Surrogate-model predictions

P-62m Pd2Si(11-21) on Cmcm CaAg(111) was studied in ML-predicted r2SCAN+rVV10, where its work of separation W_sep equals 2.23 J m⁻².